Estimates from a network trained on simulations for materials that may not exist:

[ML-r2SCAN+rVV10 with HSE06 band edges] monoclinic SrSiO3 (10-1) contacted by fcc Cu (100) (remark: this method failed a lab check): Schottky barrier Φn = 2.04 eV
[ML-r2SCAN+rVV10 with HSE06 band edges] rhombohedral AlF3 (01-12) contacted by cubic LaRu2 (100) (remark: this method failed a lab check): Schottky barrier Φn = 2.30 eV
[ML-r2SCAN+rVV10 with HSE06 band edges] orthorhombic Sb2Se3 (100) contacted by hexagonal SrAg5 (10-10) (remark: this method failed a lab check): Schottky barrier Φn = 0.28 eV
[ML-r2SCAN+rVV10 with HSE06 band edges] hexagonal AlN (10-10) contacted by cubic ScPt3 (100) (remark: this method failed a lab check): Schottky barrier Φn = 3.25 eV
[ML-r2SCAN+rVV10 with HSE06 band edges] Pm-3m LuPd(110) on Cmcm KCuO2(110) (remark: this method failed a lab check): Schottky barrier Φn = 0.36 eV
[ML-r2SCAN+rVV10 with HSE06 band edges] Fm-3m Pd(111) on Fm-3m Xe(111) (remark: this method failed a lab check): Schottky barrier Φn = 3.36 eV
[ML-r2SCAN+rVV10 with HSE06 band edges] rhombohedral Al4C3 (0001) contacted by tetragonal NbAs (101) (remark: this method failed a lab check): Schottky barrier Φn = 0.86 eV
[ML-r2SCAN+rVV10 with HSE06 band edges] Fd-3m LaPt2(100) on R-3m B6P(10-11) (remark: this method failed a lab check): Schottky barrier Φn = 1.59 eV
[ML-r2SCAN+rVV10 with HSE06 band edges] Pm-3m FeNi3(100) on Fm-3m CaS(100) (remark: this method failed a lab check): Schottky barrier Φn = 0.59 eV
[ML-r2SCAN+rVV10 with HSE06 band edges] hexagonal CuScO2 (11-20) contacted by TaN (10-11) (P-62m) (remark: this method failed a lab check): Schottky barrier Φn = 1.60 eV
[ML-r2SCAN+rVV10 with HSE06 band edges] α-Mg3Sb2 (10-11) contacted by cubic MgPd (111), fit 2 (remark: this method failed a lab check): Schottky barrier Φn = 0.18 eV
[ML-r2SCAN+rVV10 with HSE06 band edges] cubic CaO (100) contacted by orthorhombic Ir3Si4 (100) (remark: this method failed a lab check): Schottky barrier Φn = 1.18 eV
[ML-r2SCAN+rVV10 with HSE06 band edges] hexagonal CdS (0001)B contacted by tetragonal TaO2 (100), fit 2 (remark: this method failed a lab check): Schottky barrier Φn = -0.06 eV
[ML-r2SCAN+rVV10 with HSE06 band edges] tetragonal CaHI (001) contacted by cubic Co2MnSi (111) (remark: this method failed a lab check): Schottky barrier Φn = 0.63 eV
[ML-r2SCAN+rVV10 with HSE06 band edges] orthorhombic AgCuS (001) contacted by fcc Ag (100) (remark: this method failed a lab check): Schottky barrier Φn = 0.79 eV
[ML-r2SCAN+rVV10 with HSE06 band edges] rhombohedral Bi2Te2Se (0001) contacted by tetragonal NbP (101) (remark: this method failed a lab check): Schottky barrier Φn = -0.64 eV
[ML-r2SCAN+rVV10 with HSE06 band edges] Pm-3m ScAl3(100) on I-4 ZnIn2Se4(100) (remark: this method failed a lab check): Schottky barrier Φn = 0.43 eV
[ML-r2SCAN+rVV10 with HSE06 band edges] cubic Tl2O3 (110) contacted by trigonal TiSe2 (0001) (remark: this method failed a lab check): Schottky barrier Φn = -0.41 eV
[ML-r2SCAN+rVV10 with HSE06 band edges] trigonal SrSb2O6 (10-11) contacted by cubic Cu3Au (100) (remark: this method failed a lab check): Schottky barrier Φn = 0.92 eV
[ML-r2SCAN+rVV10 with HSE06 band edges] tetragonal SnO2 (100) contacted by trigonal Sb2Te (0001), fit 2 (remark: this method failed a lab check): Schottky barrier Φn = -0.35 eV
[ML-r2SCAN+rVV10 with HSE06 band edges] monoclinic TiS3 (001) contacted by L21 Co2FeAl (110) (remark: this method failed a lab check): Schottky barrier Φn = 0.19 eV
[ML-r2SCAN+rVV10 with HSE06 band edges] γ-AgI (100) contacted by cubic Nb3Ge (100) (remark: this method failed a lab check): Schottky barrier Φn = 0.96 eV
[ML-r2SCAN+rVV10 with HSE06 band edges] Pbcn Mo2C(010) on Pnma LaYO3(100) (remark: this method failed a lab check): Schottky barrier Φn = 2.38 eV
[ML-r2SCAN+rVV10 with HSE06 band edges] hexagonal MoS2 (0001) contacted by body-centered tetragonal In (001) (remark: this method failed a lab check): Schottky barrier Φn = 0.38 eV
[ML-r2SCAN+rVV10 with HSE06 band edges] rhombohedral ZnGeO3 (0001) contacted by trigonal Ti2O (01-11) (remark: this method failed a lab check): Schottky barrier Φn = 0.02 eV
[ML-r2SCAN+rVV10 with HSE06 band edges] Pnma NiSi(001) on Pnma Sb2S3(100) (remark: this method failed a lab check): Schottky barrier Φn = 0.60 eV
[ML-r2SCAN+rVV10 with HSE06 band edges] tetragonal ZrO2 (001) contacted by hexagonal Ti (10-11) (remark: this method failed a lab check): Schottky barrier Φn = 0.86 eV
[ML-r2SCAN+rVV10 with HSE06 band edges] P63/mmc Mg(0001) on I41/amd YVO4(100) (remark: this method failed a lab check): Schottky barrier Φn = 0.30 eV
[ML-r2SCAN+rVV10 with HSE06 band edges] Pnma Ni2Si(100) on I-42d CuBSe2(110) (remark: this method failed a lab check): Schottky barrier Φn = 1.59 eV
[ML-r2SCAN+rVV10 with HSE06 band edges] orthorhombic Ag3PS4 (110) contacted by hcp Os (0001) (remark: this method failed a lab check): Schottky barrier Φn = 1.23 eV
[ML-r2SCAN+rVV10 with HSE06 band edges] SnSe (100) (Pnma) contacted by trigonal ZrTe2 (0001) (remark: this method failed a lab check): Schottky barrier Φn = 0.97 eV
[ML-r2SCAN+rVV10 with HSE06 band edges] cubic Y2O3 (110) contacted by cubic LaZn (100) (remark: this method failed a lab check): Schottky barrier Φn = 1.12 eV